Estimated by a model fitted to DFT

With estimated r2SCAN+rVV10, we obtain for Ti₈C₅(011̄2) with a Pd₁₃Te₃(100) overlayer a work of separation W_sep of 4.02 J/m2.
Calculations on BaTe₃(100) with a Ni₃N(0001) overlayer with estimated r2SCAN+rVV10 (remark: this method failed a lab check: work of separation) yield a work of separation W_sep of 2.34 J/m2.
With estimated r2SCAN+rVV10, we obtain for TiRe(111) with a VTc(110) overlayer a work of separation W_sep of 5.19 J/m2.
With estimated r2SCAN+rVV10, we obtain for the Pt(001)/N-terminated TaN(0001) (tungsten carbide type) interface (remark: this method has passed no lab check, and failed one on pairs that react) a work of separation W_sep of 2.77 J/m2.
Calculations on LuMg(100) with a Nb₅N₆(101̄0) overlayer with estimated r2SCAN+rVV10 yield a work of separation W_sep of 4.84 J/m2.
Calculations on Cmcm V2B3(111) on Pm-3m CoGa(110) with estimated r2SCAN+rVV10 yield a work of separation W_sep of 3.33 J/m2.
Calculations on InN(0001)A with a Cu₂ZnSiS₄(010) overlayer with estimated r2SCAN+rVV10 yield a work of separation W_sep of 0.97 J/m2.
Calculations on PbSe(100) with a CaGa₂As₂(112̄0) overlayer with estimated r2SCAN+rVV10 yield a work of separation W_sep of 0.63 J/m2.
Calculations on TaN(101̄0) [P6̄m2] with a ZrSiSe(001) overlayer with estimated r2SCAN+rVV10 yield a work of separation W_sep of 0.41 J/m2.
Calculations on Pnma Co2Si(101) on Pmc21 InGaN2(010) [wurtzite (10-10)] with estimated r2SCAN+rVV10 (remark: this method failed a lab check: work of separation) yield a work of separation W_sep of 2.74 J/m2.
Calculations on Pm-3m ThTe(110) on P63/mmc Tc(10-11) with estimated r2SCAN+rVV10 yield a work of separation W_sep of 3.19 J/m2.
Calculations on Ni(111) with a TaSi₂(101̄0) overlayer with estimated r2SCAN+rVV10 yield a work of separation W_sep of 4.22 J/m2.
With estimated r2SCAN+rVV10, we obtain for SiC₂N₄(100) with a NaTlO₂(101̄4) overlayer a work of separation W_sep of 0.46 J/m2.
Calculations on AgGaS₂(103) with a Ti₃Al(0001) overlayer with estimated r2SCAN+rVV10 (remark: this method failed a lab check: work of separation) yield a work of separation W_sep of 2.78 J/m2.
With estimated r2SCAN+rVV10, we obtain for P63/mmc Zr(10-11) on Pnma YScO3(001) (remark: this method failed a lab check: work of separation) a work of separation W_sep of 2.36 J/m2.
With estimated r2SCAN+rVV10, we obtain for Mg₃Sb₂(0001) with an YSi(001) overlayer (remark: this method failed a lab check: work of separation) a work of separation W_sep of 1.33 J/m2.